Approximate values from a learned model for possibly hypothetical materials (not first-principles results)

the AlAs/Al$_{0.375}$Ga$_{0.625}$As$_{0.5}$P$_{0.5}$ heterojunction grown on Si(001) was studied in ML-HSE06 with spin–orbit coupling, where its estimated bandgap of Al$_{0.375}$Ga$_{0.625}$As$_{0.5}$P$_{0.5}$ equals 1.72 eV.
Ba3WO5Br2 (Cmcm) was studied in ML-r2SCAN shifted to the HSE06 gap, where its V$_{d}$ equals 36.8.